Silver dissolved at low concentration in Sn (space group #141) was studied in ML-r2SCAN meta-GGA, where its solution energy relative to the elemental solute equals 0.4 eV.

Vanadium dissolved at low concentration in Sb (space group #166) was studied in ML-r2SCAN+rVV10, where its solution energy relative to the elemental solute equals 1.0 eV.

Zinc dissolved at low concentration in Hf (space group #229) was studied in ML-r2SCAN meta-GGA, where its solution energy relative to the elemental solute equals 0.0 eV.

Within ML-r2SCAN meta-GGA, tin dissolved at low concentration in body-centered cubic Tc is found to have a solution energy relative to the elemental solute of 0.1 eV.

Molybdenum dissolved at low concentration in fcc Al was studied in ML-r2SCAN meta-GGA, where its solution energy relative to the elemental solute equals -0.9 eV.

Within ML-r2SCAN meta-GGA, barium dissolved at low concentration in Ag (space group #194) is found to have a solution energy relative to the elemental solute of 0.9 eV.

Within ML-r2SCAN meta-GGA, aluminum dissolved at low concentration in Ti (space group #194) is found to have a solution energy relative to the elemental solute of -1.0 eV.

Within ML-r2SCAN meta-GGA, silicon dissolved at low concentration in Mo (space group #229) is found to have a solution energy relative to the elemental solute of -0.5 eV.

Iridium dissolved at low concentration in Fe (space group #229) was studied in ML-r2SCAN meta-GGA, where its solution energy relative to the elemental solute equals -0.1 eV.

Aluminum dissolved at low concentration in fcc Pt was studied in ML-r2SCAN meta-GGA, where its solution energy relative to the elemental solute equals -3.0 eV.

Bismuth dissolved at low concentration in Mn (space group #217) was studied in ML-r2SCAN meta-GGA, where its solution energy relative to the elemental solute equals 0.7 eV.